compound; symmetry; system; functional; remark; result
Ba₆ZrO₈; Fm-3m; point defect Zr_Ba; ML-DD-RSH-CAM; further charges may be stable; transition level above valence band (+1/0) 5.23 eV
CsAs(SO4)2; P212121; -; ML-r²SCAN; -; hole mass 10.8 m_e
P₂MoO₈; P1; point defect Oᵢ; ML-HSE; further charges may be stable; transition level above valence band (+1/0) 1.58 eV
SiGe(110)/ScNi₂ interface; -; -; ML-r²SCAN; -; interface energy -0.09 J/m²